Estimated by a model fitted to DFT

Formula  Symmetry  System  Theory  Remark  Result
tetragonal zirconia  -  arsenic hopping between interstitial positions, q=-1  ML-r²SCAN  -  migration barrier 0.92 eV
4H-SiC  P63mc  vanadium (V, which isn't a vacancy) on Si's site next to interstitial Cu  estimated HSE  shallow levels aren't counted  (+2/+1) defect level above the top of the valence band 0.59 eV
GaN (gallium nitride)  -  strontium on the gallium site complexed with silver on the gallium site  surrogate HSE  -  association energy for Fermi level in the middle of the gap (positive = bound) -0.15 eV
zinc blende ZnS  -  zirconium hopping between interstitial positions, q=+2  ML-predicted HSE  -  migration barrier 1.31 eV
MgO (magnesium oxide)  -  yttrium on the magnesium site complexed with aluminum on the magnesium site  ML-predicted HSE  shallow levels aren't counted  (+2/+1) defect level above the top of the valence band 5.97 eV
polar orthorhombic hafnium oxide  -  titanium hopping between interstitial positions, q=+3  estimated HSE  -  migration barrier 2.87 eV
α-quartz SiO2  P3221  Sb on Si's site next to Sn on Si's site  estimated HSE  shallow levels aren't counted  (+1/-1) defect level above the top of the valence band 4.47 eV
bixbyite yttrium oxide  -  phosphorus on the yttrium site complexed with iron on the yttrium site  surrogate HSE  shallow levels aren't counted  (-1/-3) defect level below the bottom of the conduction band 0.8 eV
monoclinic ordered Hf0.5Zr0.5O2  Pc  lithium at an interstitial site complexed with titanium on the zirconium site, ordered alloy  surrogate HSE  shallow levels aren't counted  (0/-1) defect level above the top of the valence band 4.86 eV
θ-Al2O3  C2/m  Ge on Al's site next to Hf on Al's site  estimated HSE  shallow levels aren't counted  (-1/-2) defect level below the bottom of the conduction band 0.47 eV
bixbyite indium oxide  Ia-3  hydrogen at an interstitial site complexed with copper on the indium site  ML-HSE  shallow levels aren't counted  (0/-1) defect level below the bottom of the conduction band 1.24 eV
orthorhombic yttrium fluoride  -  boron hopping between interstitial positions, q=+1  ML-estimated r²SCAN  -  migration barrier 1.01 eV
Ge (germanium)  -  substitutional zinc complexed with substitutional zinc  ML-predicted HSE  -  association energy for Fermi level at the conduction band minimum (positive = bound) -1.45 eV
rutile SnO2  P42/mnm  Li on Sn's site next to Sr on Sn's site  ML-estimated HSE  -  association energy for Li_Sn (q = -1) + Sr_Sn (q = -2) -> (Li_Sn-Sr_Sn) (q = -3) (positive = bound) 0.54 eV
AlN (aluminum nitride)  -  interstitial nitrogen complexed with lanthanum on the aluminum site  surrogate HSE  -  association energy for La_Al (q = 0) + N_i (q = -1) -> (La_Al-N_i) (q = -1) (positive = bound) 0.48 eV
GaP (gallium phosphide)  -  silicon on the phosphorus site complexed with scandium on the gallium site  estimated HSE  -  association energy for Sc_Ga (q = 0) + Si_P (q = -1) -> (Sc_Ga-Si_P) (q = -1) (positive = bound) -0.13 eV
sinoite (disilicon dinitride oxide)  -  sodium on the silicon site complexed with calcium on the silicon site  ML-predicted HSE  -  association energy for Ca_Si (q = -2) + Na_Si (q = -1) -> (Ca_Si-Na_Si) (q = -3) (positive = bound) 0.13 eV
rutile germanium dioxide  -  migration of the Mn_Ge–V_Ge pair, q=-1  estimated r²SCAN  -  migration barrier 3.02 eV
monoclinic gallium oxide  -  nitrogen at an interstitial site complexed with sulfur on the oxygen site  surrogate HSE  -  association energy for Fermi level at the conduction band minimum (positive = bound) 0.03 eV
cubic Sc2O3  Ia-3  Al on Sc's site next to Ca on Sc's site  ML-predicted HSE  -  association energy for Fermi level in the middle of the gap (positive = bound) 0.21 eV
diamond cubic Si  Fd-3m  Pt on Si's site next to interstitial Mn  ML-predicted HSE  shallow levels aren't counted  (+2/+1) defect level below the bottom of the conduction band 1.1 eV
2H-WS2  P63/mmc  Ga on S's site next to Nb on W's site  estimated HSE  -  association energy for neutral defects (positive = bound) 0.89 eV
bromellite (beryllium oxide)  -  silicon on the beryllium site complexed with germanium on the beryllium site  estimated HSE  -  association energy for Ge_Be (q = +2) + Si_Be (q = +2) -> (Ge_Be-Si_Be) (q = +4) (positive = bound) -2.9 eV
bulk 2H-tungsten diselenide  -  sulfur hopping between interstitial positions, q=-2  surrogate r²SCAN  -  migration barrier 1.39 eV